Estimates, from a fitted model

# ML-estimated rigidity modulus [gigapascals]; ML-estimated Debye θ [K]; ML-estimated formation enthalpy [eV per atom]; ML-estimated hardness [HV]; ML-estimated bulk modulus [GPa]
PdRu | 105 410 0.07 152 239
Ti₀.₆Cr₀.₄ | 53 430 -0.03 456 143